Estimated by a model fitted to DFT

According to estimated HSE06, the As_B-Y_B complex in zinc-blende BN (remark: shallow levels aren't counted) has a (0/2-) charge transition level below the CBM of 0.33 eV.